Machine-learned estimates follow: all values approximate what the named method would give, and none is a calculation or measurement. Some random noise has been added.

This section concerns one O atom in an interstitial position where ErAs meets Si(100) (remark: an idealized interface), whose dopant segregation energy in surrogate r²SCAN is about -1.6 eV.
The predicted interfacial segregation energy for an interface between Ba and Si(100) containing Mg on a host lattice site (remark: an idealized interface), using surrogate r²SCAN, is -2.00 eV.
If you need the relaxed adhesion energy (work per area to split the interface, minimized over which surface keeps the impurity) for the Cd(0001)/MoSi2(110) interface with 3.8e14 atoms/cm² of O (remark: not checked against measurements), surrogate r²SCAN gives 0.51 J m-2.
Surrogate HSE06 predicts the association energy (neutral pair from neutral constituents, energy released on pairing) for an In–Zn defect pair (In_{B}–Zn_{i}) in cubic boron arsenide (F-43m, cubic) to be 0.4 eV.
For interstitial N next to interstitial Ni in cubic BAs (F-43m), the complex binding energy (positive = bound) for neutral pair from neutral constituents expected from surrogate HSE06 is about 1.90 eV.
The surrogate HSE06 data give the interstitial trapping energy for a complex of one vacancy and two Ge on adjoining lattice sites in Si-I after capturing the Zn interstitial (remark: all defects neutral) as about 5.2 eV.
Within the surrogate HSE06 approximation, the complex binding energy for neutral defects (> 0 is attractive) for a substitutional Cu dopant complexed with a substitutional Mg dopant in Si (silicon) takes the value 1.8 eV.
Density functional theory with surrogate r²SCAN puts the bulk-to-interface transfer energy (dopant energy at the best interface site minus that in the semiconductor) for substitutional Sb on the Si site at the plane of contact between PdH (relaxed from COD 1539199) and Si(111) (remark: an idealized interface) at about -0.6 eV.
For Co at an interstitial site at the Si(110) face beneath a layer of Hf (hcp) (remark: an idealized interface), the interface segregation energy (lowest-energy interface site minus semiconductor bulk site) at the surrogate r²SCAN level of theory is about -2.2 eV.
The short answer is that the surrogate HSE06 E_bind (energy released on pairing) for neutral defects for a Hf–P defect pair (Hf(Ge)–P(Si)) in zinc-blende Si0.5Ge0.5 (ordered alloy) is 1.3 eV.
The surrogate HSE06 functional places the total complex binding energy (summed formation energies of the neutral constituents minus that of the neutral cluster) for a vacancy with two Be and one Ge on neighbouring lattice sites in diamond cubic silicon at about 3.4 eV.
Result for the Re(0001)/Ta-ended Ta2B(001) interface with Cl impurities at 1.3e15 cm⁻² (remark: not checked against measurements), surrogate r²SCAN level, impurity-modified work of separation: 1.0 J m-2.
Note that the surrogate r²SCAN relaxed work of separation for the Ir(001)-on-IrO2(110) interface carrying C at 0.91 monolayer coverage (remark: not checked against measurements) is 2.5 J m-2.
Surrogate r²SCAN predicts the dopant segregation energy for substitutional Ge on the Si site where CaGe2 (CaSi2 type) meets Si(111) (remark: an idealized interface) to be 0.2 eV.
